| Crystal | Symmetry | Functional | m<sub>e</sub>* [mₑ] |
|---|---|---|---|
| NaAgPo2Se4I6 | C2 | ML-r²SCAN+rVV10 | 0.55 |